Machine-learning estimates, not calculations

{"compound": "monoclinic ZrO2", "space_group": "P21/c", "system": "interstitial F next to interstitial Na", "method": "ML-DFT-HSE06", "pair binding energy (positive means attraction) for F(i)⁻¹ + Na(i)⁺¹ -> (F(i)–Na(i))⁰ [eV]": 0.64}
{"compound": "bixbyite indium sesquioxide", "space_group": "Ia-3, no. 206", "system": "substitutional selenium impurity at the oxygen site adjacent to a substitutional copper impurity at the indium site", "method": "ML-predicted DFT-HSE06", "pair binding energy (positive means attraction) for Cu(In)⁰ + Se(O)⁺² -> (Cu(In)–Se(O))⁺² [eV]": 2.96}
{"compound": "c-boron nitride", "system": "hydrogen interstitial adjacent to a substitutional hafnium impurity at the boron site", "method": "ML-predicted DFT-HSE06", "pair binding energy (positive means attraction) for Hf(B)⁺¹ + H(i)⁺¹ -> (Hf(B)–H(i))⁺² [eV]": 0.15}
{"compound": "HfSiO4", "space_group": "I41/amd", "system": "Cl on O's site next to Si on Hf's site", "method": "surrogate DFT-HSE06", "pair binding energy (positive means attraction) for neutral pair from neutral constituents [eV]": 2.89}
{"compound": "diamond cubic Si", "space_group": "Fd-3m", "system": "Bi on Si's site next to interstitial Cl", "method": "estimated DFT-HSE06", "pair binding energy (positive means attraction) for Fermi level at the valence band maximum [eV]": -0.37}
{"compound": "diamond (carbon)", "system": "substitutional silicon adjacent to substitutional nitrogen", "method": "ML-estimated DFT-HSE06", "pair binding energy (positive means attraction) for Fermi level in the middle of the gap [eV]": 1.14}
{"compound": "HfO2", "space_group": "Pca21", "system": "Mo on Hf's site next to Sc on Hf's site", "method": "estimated DFT-HSE06", "pair binding energy (positive means attraction) for Mo(Hf)⁻¹ + Sc(Hf)⁻¹ -> (Mo(Hf)–Sc(Hf))⁻² [eV]": -0.09}
{"compound": "α-Al2O3", "space_group": "R-3c", "system": "Al on O's site next to interstitial Na", "method": "surrogate DFT-HSE06", "pair binding energy (positive means attraction) for neutral pair from neutral constituents [eV]": 4.28}
{"compound": "monoclinic ordered Hf0.5Zr0.5O2", "space_group": "Pc, no. 7", "system": "substitutional lithium impurity at the hafnium site adjacent to a substitutional carbon impurity at the zirconium site, alloy with ordered site occupancy", "method": "ML-estimated DFT-HSE06", "pair binding energy (positive means attraction) for C(Zr)⁰ + Li(Hf)⁰ -> (C(Zr)–Li(Hf))⁰ [eV]": 1.46}
{"compound": "2H-tungsten(IV) selenide", "system": "substitutional silicon impurity at the selenium site adjacent to a substitutional oxygen impurity at the selenium site", "method": "ML-estimated DFT-HSE06", "pair binding energy (positive means attraction) for O(Se)⁰ + Si(Se)⁻² -> (O(Se)–Si(Se))⁻² [eV]": 0.07}
{"compound": "diamond-cubic Ge", "space_group": "Fd-3m", "system": "interstitial Na next to interstitial O", "method": "ML-predicted DFT-HSE06", "pair binding energy (positive means attraction) for Na(i)⁺¹ + O(i)⁰ -> (Na(i)–O(i))⁺¹ [eV]": 0.37}
{"compound": "rutile SnO2", "space_group": "P42/mnm", "system": "Al on Sn's site next to Si on Sn's site", "method": "estimated DFT-HSE06", "pair binding energy (positive means attraction) for Al(Sn)⁰ + Si(Sn)⁰ -> (Al(Sn)–Si(Sn))⁰ [eV]": 0.51}
{"compound": "beta-gallia", "space_group": "C2/m, no. 12", "system": "sodium interstitial adjacent to a substitutional zinc impurity at the gallium site", "method": "ML-DFT-HSE06", "pair binding energy (positive means attraction) for Zn(Ga)⁺¹ + Na(i)⁺¹ -> (Zn(Ga)–Na(i))⁺² [eV]": -0.04}
{"compound": "tetragonal strontium titanium oxide", "system": "substitutional tantalum impurity at the strontium site adjacent to a substitutional rhenium impurity at the strontium site", "method": "surrogate DFT-HSE06", "pair binding energy (positive means attraction) for Fermi level at the conduction band minimum [eV]": 0.41}
{"compound": "2H-tungsten disulphide", "system": "substitutional titanium impurity at the tungsten site adjacent to a substitutional arsenic impurity at the sulfur site", "method": "surrogate DFT-HSE06", "pair binding energy (positive means attraction) for As(S)⁰ + Ti(W)⁰ -> (As(S)–Ti(W))⁰ [eV]": 0.34}
{"compound": "wurtzite gallium(III) nitride", "space_group": "P6_3mc, no. 186", "system": "substitutional silicon impurity at the gallium site adjacent to a substitutional molybdenum impurity at the gallium site", "method": "estimated DFT-HSE06", "pair binding energy (positive means attraction) for Mo(Ga)⁺¹ + Si(Ga)⁺¹ -> (Mo(Ga)–Si(Ga))⁺² [eV]": -0.36}
{"compound": "4H-carborundum", "system": "substitutional scandium impurity at the carbon site adjacent to a substitutional oxygen impurity at the silicon site", "method": "ML-estimated DFT-HSE06", "pair binding energy (positive means attraction) for O(Si)⁺² + Sc(C)⁺¹ -> (O(Si)–Sc(C))⁺³ [eV]": 2.32}
{"compound": "zinc-blende Si0.5Ge0.5", "system": "native germanium interstitial adjacent to a substitutional zinc impurity at the germanium site, alloy with ordered site occupancy", "method": "ML-DFT-HSE06", "pair binding energy (positive means attraction) for Zn(Ge)⁻² + Ge(i)⁺² -> (Zn(Ge)–Ge(i))⁰ [eV]": 1.97}
{"compound": "zircon (ZrSiO4)", "system": "iron interstitial adjacent to a substitutional phosphorus impurity at the silicon site", "method": "ML-DFT-HSE06", "pair binding energy (positive means attraction) for P(Si)⁻¹ + Fe(i)⁻¹ -> (P(Si)–Fe(i))⁻² [eV]": 1.12}
{"compound": "w-aluminium nitride", "system": "hydrogen interstitial adjacent to the chlorine interstitial", "method": "surrogate DFT-HSE06", "pair binding energy (positive means attraction) for Cl(i)⁻¹ + H(i)⁺¹ -> (Cl(i)–H(i))⁰ [eV]": 1.77}
{"compound": "alpha-stannous oxide", "space_group": "P4/nmm, no. 129", "system": "substitutional phosphorus impurity at the tin site adjacent to a substitutional gallium impurity at the tin site", "method": "ML-DFT-HSE06", "pair binding energy (positive means attraction) for Ga(Sn)⁺¹ + P(Sn)⁺¹ -> (Ga(Sn)–P(Sn))⁺² [eV]": 0.08}
{"compound": "ceria (cerium(IV) oxide)", "system": "manganese interstitial adjacent to a substitutional strontium impurity at the cerium site", "method": "ML-estimated DFT-HSE06", "pair binding energy (positive means attraction) for Sr(Ce)⁻² + Mn(i)⁺³ -> (Sr(Ce)–Mn(i))⁺¹ [eV]": 1.46}
{"compound": "zinc-blende indium(III) phosphide", "system": "vacancy on the phosphorus sublattice adjacent to a substitutional arsenic impurity at the indium site", "method": "surrogate DFT-HSE06", "pair binding energy (positive means attraction) for neutral pair from neutral constituents [eV]": 1.36}
{"compound": "α-quartz SiO2", "space_group": "P3221", "system": "Sr on Si's site next to interstitial O", "method": "surrogate DFT-HSE06", "pair binding energy (positive means attraction) for Fermi level at the valence band maximum [eV]": 1.98}